Rough figures, taken from calculations and perturbed at random

{"compound": "monoclinic Ga2O3", "system": "Ca on Ga's site next to Mg on Ga's site", "method": "approximate HSE06", "remark": "the host may rearrange around Ca_Ga–Mg_Ga(+1)", "energy of the +1/0 transition above the valence band top [eV]": 0.57}
{"compound": "w-AlN", "system": "N atom at an interstitial site next to a N atom at an interstitial site", "method": "approximate HSE06", "thermodynamic charge transition level (-1/-2) from the valence band [eV]": 3.51}
{"compound": "HfZrO4", "space_group": "Pc", "system": "Ta on Hf's site next to Y on Zr's site, an ordered alloy", "method": "approximate HSE06", "remark": "some electrons of Ta_Hf–Y_Zr(-3) may be the host's own; some electrons of Ta_Hf–Y_Zr(-4) may be the host's own", "-3/-4 level below the conduction band minimum [eV]": 0}
{"compound": "polar orthorhombic HfO2", "system": "complex of F on the O sublattice and C substituting for O at nearest-neighbour separation", "method": "approximate HSE06", "equilibrium binding energy at mid-gap [eV]": 0.36}
{"compound": "CaF2", "space_group": "Fm-3m", "system": "calcium vacancy beside a sodium atom occupying a calcium site", "method": "approximate HSE06", "remark": "the host may rearrange around Na_Ca–v_Ca(-1)", "transition level above valence band (-1/-2) [eV]": 2.58}
{"compound": "zinc-blende GaAs", "space_group": "F-43m", "system": "Ga at a site normally held by As in the first coordination shell of one Si atom in place of a host As atom", "method": "approximate HSE06", "location of ε(+1/0) above the valence band edge [eV]": -0.39}
{"compound": "monoclinic ZrO2", "space_group": "P21/c", "system": "nearest-neighbor pair of the oxygen vacancy and substitutional carbon on the oxygen sublattice", "method": "approximate HSE06", "remark": "C_O–v_O(+6) may not be converged", "+6/0 transition level relative to the CBM (downward) [eV]": 2.76}
{"compound": "α-quartz SiO2", "system": "Al on Si's site next to C on O's site", "method": "approximate HSE06", "remark": "Al_Si–C_O(-1) is lower with its parts further apart; Al_Si–C_O(-3) has rearranged away from the named sites; Al_Si–C_O(-3) may not be converged", "ε(-1/-3) above the valence band maximum [eV]": 5.7}
{"compound": "α-Al2O3", "system": "complex of the Al monovacancy and the F_O substitutional defect at nearest-neighbour separation", "method": "approximate HSE06", "transition level below conduction band (0/-1) [eV]": 6.15}
{"compound": "SiC", "space_group": "P63mc", "system": "B hopping via vacancies, 4H, on C's site, paired with a vacancy of C, charge -1", "method": "approximate r2SCAN", "migration energy (within the (0 0 1) plane) [eV]": 4.09}
{"compound": "α-GaN", "system": "nearest-neighbor pair of a missing nitrogen atom and tin on the gallium site", "method": "approximate HSE06", "binding energy (positive if they attract) (Fermi level at mid-gap) [eV]": 0.58}
{"compound": "c-In2O3", "system": "W on the In site next to a V_In vacancy", "method": "approximate HSE06", "binding energy for all-neutral constituents [eV]": 5.49}
{"compound": "GeO2", "space_group": "P3121", "system": "Na migration by the interstitial mechanism, α-quartz, charge +1", "method": "approximate r2SCAN", "remark": "1 of the search's elastic bands or relaxations gave no result, which could hide a lower path", "migration barrier (along [0 0 1]) [eV]": 0.19}
{"compound": "rutile TiO2", "space_group": "P42/mnm", "system": "F on the O sublattice next to the F_O substitutional defect", "method": "approximate HSE06", "remark": "sensitive to the host's soft mode", "binding energy for E_F pinned at mid-gap [eV]": -0.15}
{"compound": "diamond cubic Si", "system": "Ga at a site normally held by Si and Al at a site normally held by Si side by side", "method": "approximate HSE06", "binding energy of the complex formed via Al_Si(-1) + Ga_Si(-1) + 2 h⁺ → Al_Si–Ga_Si(0) [eV]": 1.12}
{"compound": "hcp Ru", "system": "Ni on Ru moving with a neighbouring V_Ru", "method": "approximate r2SCAN", "rate-limiting migration barrier (in all three dimensions) [eV]": 2.19}